ML-DFT-HSE06 predicts that HgZn2S3 (Cc) has an electronic permittivity of 5.9. ML-DFT-r2SCAN predicts that Ra4Ta2O9 (P-3c1) has an electronic permittivity of 3.9. ML-DFT-HSE06 predicts that Ga4SiSe7 (Pc) has an electronic permittivity of 6.3. ML-DFT-HSE06 gives NiFe2O4 (Fd-3m) an electronic permittivity of 5.3. ML-DFT-r2SCAN predicts that CaBiS2Cl (Pnma) has an electronic permittivity by r2SCAN of 6.1. ML-r2SCANh gives CaCdTi2O6 (P21/m) an electronic permittivity of 5.5. ML-r2SCAN and r2SCAN+rVV10 predicts that Rb2AuSbS4 (Pbcm) has an electronic permittivity of 4.3. ML-DFT-HSE06 predicts that Lu16In10Bi5AuO48 (P4) has an electronic permittivity of 4.4. ML-DFT-r2SCAN predicts that Zn16Bi2Te2Se6S11 (P-3m1) has an electronic permittivity by r2SCAN of 7.0. ML-DFT-r2SCAN predicts that La3(MoO6)(BO3) (P63) has an electronic permittivity of 4.2. ML-DFT-r2SCAN gives SrCa7Ge16O40 (Cm) an electronic permittivity by r2SCAN of 3.5. ML-DFT-r2SCAN gives RbZnVO4 (P21/m) an electronic permittivity by r2SCAN of 3.0.